Surrogate-model predictions

compound; space group; case; method; result
monoclinic zirconium dioxide; -; As substitutional on O paired with an Al substitutional on Zr; ML-predicted HSE06; binding energy E_b (neutral defects, energy released on pairing) 3.24 eV
4H-silicon carbide; -; Fe in an interstitial position paired with a Ta substitutional on C; estimated HSE06; binding energy E_b (Fermi level at the valence band maximum, energy released on pairing) -0.46 eV
diamond (carbon); -; Ge substitutional paired with an Au substitutional; ML-predicted HSE06; binding energy E_b ((Au_{C}–Ge_{C})⁰ from Au_{C}⁰ + Ge_{C}⁰, energy released on pairing) 1.23 eV
wurtzite GaN; P63mc; Ge on Ga's site next to Ta on Ga's site; ML-HSE06; binding energy E_b (neutral defects, energy released on pairing) 0.08 eV
beta-Ga2O3; C2/m; As on O's site next to Ba on Ga's site; ML-estimated HSE06; binding energy E_b ((As_{O}–Ba_{Ga})²⁻ from As_{O}¹⁻ + Ba_{Ga}¹⁻, energy released on pairing) -0.43 eV
zinc-blende GaAs; F-43m; P on Ga's site next to Y on Ga's site; ML-HSE06; binding energy E_b ((P_{Ga}–Y_{Ga})²⁺ from P_{Ga}²⁺ + Y_{Ga}⁰, energy released on pairing) 0.19 eV
hafnon (hafnium silicate); -; S substitutional on O paired with a La substitutional on Hf; ML-predicted HSE06; binding energy E_b ((La_{Hf}–S_{O})⁵⁺ from La_{Hf}¹⁺ + S_{O}⁴⁺, energy released on pairing) 1.66 eV
quartz (silica); P3₂21; Na substitutional on Si paired with an Al substitutional on Si; estimated HSE06; binding energy E_b ((Al_{Si}–Na_{Si})²⁺ from Al_{Si}⁰ + Na_{Si}²⁺, energy released on pairing) 1.86 eV
HfZrO4; Pc; La on Hf's site next to P on Hf's site, an ordered alloy; ML-estimated HSE06; binding energy E_b ((La_{Hf}–P_{Hf})¹⁺ from La_{Hf}⁰ + P_{Hf}¹⁺, energy released on pairing) 0.73 eV
A-lanthana; -; Na in an interstitial position paired with Li in an interstitial position; estimated HSE06; binding energy E_b ((Liᵢ–Naᵢ)⁰ from Liᵢ¹⁻ + Naᵢ¹⁺, energy released on pairing) 0.4 eV
wurtzite aluminum nitride; P6₃mc; O in an interstitial position paired with a Zn substitutional on Al; surrogate HSE06; binding energy E_b (neutral defects, energy released on pairing) 0.65 eV
periclase (magnesium oxide); -; F in an interstitial position paired with a Cl substitutional on O; ML-predicted HSE06; binding energy E_b (Fermi level at the conduction band minimum, energy released on pairing) 0.88 eV